Estimates, from a fitted model

# ML-estimated enthalpy of formation ΔH_f [eV/atom]; ML-estimated melting point [kelvins]; ML-estimated volume per atom [Å³ per atom]
Al₅O₃: -2.03, 1600, 11.8
Mg₄Ca₃: -0.13, 950, 31
Zn₂SiH₂S₅: -0.76, 980, 19.0
P3Pd5: -0.53, 1300, 14.4
Pb₂Nb₂O₇: -2.28, 1500, 14.4
Cmcm FeTeO4: -1.39, 1300, 12.2
Cu₆P₄S₉: -0.28, 900, 18.3
I4/mmm V3Se2: -0.69, 1900, 16.0